Surrogate-model predictions

With surrogate r2SCAN+rVV10, we obtain for P4mm BaTiO3(100) on Cmc21 BaZnF4(010) a work of separation of 1.03 J/m². With surrogate r2SCAN+rVV10, we obtain for P63/mmc Ti(10-10) on Fddd TiGe2(111) a work of separation of 3.65 J/m². Calculations on β-Ta2N (11-2-1) grown on hexagonal SrPd5 (10-10) with surrogate r2SCAN+rVV10 yield a work of separation of 4.37 J/m². Calculations on tetragonal MoSi2 (110) grown on hexagonal WC (10-11) with surrogate r2SCAN+rVV10 yield a work of separation of 4.54 J/m².